{"formula": "monoclinic Ni₆Co₂Ti", "sg": "C2/m", "xc": "ML-DFT-r2SCAN", "G-modulus [GPa]": 91}